Every entry in this file is a machine-learned estimate of what the listed functional would return, not a calculated or measured result. Some random noise has been added.

This section concerns Ag(111) on orthorhombic perovskite-structured LaScO₃(001) with an amount of Mn equivalent to 0.45 ML where the two meet (remark: not checked against measurements), whose interfacial work of separation in ML-r²SCAN is 1.2 J/m2.
For a layer of Bi(0001) on a substrate of Al₂O₃(0001) (corundum type) with an amount of O equivalent to 1.00 ML sandwiched between them (remark: this method failed a lab check: a work of adhesion's change between two substrates), ML-r2SCAN+rVV10 gives the relaxed interfacial work of separation as 1.33 J/m2.
For the association energy (energy cost of separating the pair) for neutral defects of Bi on O's site next to interstitial Ag in hexagonal La2O3 (P-3m1), ML-HSE06 yields 3.2 eV.
ML-r2SCAN+rVV10 predicts the relaxed work of separation for Au(001) on SiO₂(101) (α-cristobalite type) with Mg impurities at 1.1e15 cm⁻² between them (remark: this method failed a lab check: a work of adhesion's change between two substrates) to be about 0.6 J/m2.
Within ML-r2SCAN+rVV10, the work of separation after relaxation for a film of Pt(001) on antifluorite-structured Li₂O(110) with H at a dose of 7.9e14 cm^-2 at the interface (remark: this method failed a lab check: a work of adhesion's change between two substrates) comes to 1.35 J/m2.
With ML-r²SCAN, the segregation energy per atom (most stable interface position minus a position inside the semiconductor) for In substituting for Ge at an interface site in the Hf/Ge(110) stack (remark: an idealized interface) is about -1.1 eV.
Modelling one Ti atom in an interstitial position bound to a single NV defect in α-Ge with ML-HSE06, one finds that the neutral-interstitial binding energy is 4.2 eV.
ML-HSE06 interstitial binding energy (relative to the existing neutral cluster and a distant neutral interstitial, positive if bound) for the C2V complex in diamond-cubic Ge (Fd-3m) with Pt at an interstitial site attached: 3.7 eV.
Note on the Cr(110)/TiSi-terminated Mn5Si3-structured Ti₅Si₃(10-11) stack with N at a coverage of 1/2 ML between the layers (remark: this method has passed no lab check, and failed one on pairs that react): film-substrate work of separation (including relaxation, with the impurity remaining on the surface where it is more stable) with ML-r2SCAN+rVV10 is about 2.8 J/m2.
Evaluating the association energy for neutral pair from neutral constituents (positive means attraction) for a defect pair of a B interstitial defect and a missing O atom in rock-salt magnesium monoxide with ML-HSE06 gives about 4.3 eV.
For diamond cubic Si (Fd-3m) containing interstitial Al attached to the dopant-decorated vacancy Zn4V, the interstitial detachment energy (cost of moving the added interstitial far from the cluster, all species neutral) expected from ML-HSE06 is about 3.3 eV.
For the work of separation (relaxed separated slabs minus the joined interface, per unit area, with the impurity on its preferred side) for the Pd(001)/cubic perovskite-structured SrMoO₃(110) stack with Mn at 4.5 atoms per nm² between the layers (remark: not checked against measurements), the ML-r²SCAN value is about 1.61 J/m2.
The ML-r2SCAN+rVV10 result for the work of separation (relaxed, with the impurity staying on whichever surface gives the lower energy) of the Sn(100)/TaN(001) (rock salt type) junction incorporating 6.2 H atoms per square nanometre (remark: this method has passed no lab check, and failed one on pairs that react) is 1.1 J/m2.
Modelling the (O_i + Cl_i) complex in elemental silicon-I with ML-HSE06, one finds that the pairing energy (energy released on pairing) for neutral defects is about 0.4 eV.
We report the ML-r2SCAN+rVV10 work of separation after relaxation for Pt(001) deposited over 7.2 atoms/nm² of O on delafossite-structured PtCoO₂(01-12) (remark: this method has passed no lab check, and failed one on pairs that react) as 2.5 J/m2.
